Surrogate-model predictions

Pb (001) bonded to molybdenum disilicide-structured MoSi2 (110); ML-r²SCAN+rVV10 (remark: this method has passed no lab check, and failed one on pairs that react); interface separation energy 1.4 J/m²
Y (0001) bonded to W5Si3-structured Mo5Si3 (101); ML-r²SCAN+rVV10 (remark: this method has passed no lab check, and failed one on pairs that react); interface separation energy 3.5 J/m²
InN (11-20) (P63mc) with an YPd3 (110) (Pm-3m) overlayer; ML-r²SCAN+rVV10 (remark: this method failed a lab check: work of separation); work of separation per unit area 2.3 J/m²
SiSe2 (010) (Ibam) with a GaSb (110) (F-43m) overlayer; ML-r²SCAN+rVV10; work of separation per unit area 0.2 J/m²